At the ML-r²SCAN level, Co$_{3}$Fe$_{2}$Mn$_{2}$C$_{4}$ [Fmmm, no. 69] shows a plasma energy ħω_p of 2.52 eV.

According to ML-r²SCAN, GeCo$_{4}$ [C2/m, no. 12] has a plasma energy ħω_p of 5.62 eV.

At the ML-r²SCAN level, CuCaAs$_{2}$ [R$\bar{3}$m, no. 166] shows a plasma energy ħω_p of 4.82 eV.

At the ML-r²SCAN level, AlMg$_{3}$Ba$_{2}$ [R$\bar{3}$m, no. 166] shows a plasma energy ħω_p of 3.54 eV.

According to ML-r²SCAN, Ga$_{4}$Ni$_{3}$Sr$_{3}$ [C2/m, no. 12] has a plasma energy ħω_p of 3.13 eV.

At the ML-r²SCAN level, Zr$_{8}$Hf [P6/mmm, no. 191] shows a plasma energy ħω_p of 3.61 eV.

According to ML-r²SCAN, In$_{6}$Cu$_{23}$ [Fm$\bar{3}$m, no. 225] has a plasma energy ħω_p of 6.28 eV.

According to ML-r²SCAN, Pt$_{2}$Pd$_{5}$Sb [I4/mmm, no. 139] has a plasma energy ħω_p of 3.69 eV.

According to ML-r2SCAN+rVV10, from the Fermi surface, AlV$_{2}$TiC$_{2}$ [P6$_{3}$/mmc, no. 194] has a direction-averaged plasma frequency of 3.38 eV.

According to ML-r²SCAN, Pt$_{9}$NiAl$_{24}$Ca$_{2}$Sr$_{9}$ [P4/mmm, no. 123] has a plasma energy ħω_p of 3.11 eV.

At the ML-r²SCAN level, YPdPtAl [P-6m2] shows a plasma energy ħω_p of 4.92 eV.

According to ML-r²SCAN, V4CSi2 [P-62m] has a plasma energy ħω_p of 2.71 eV.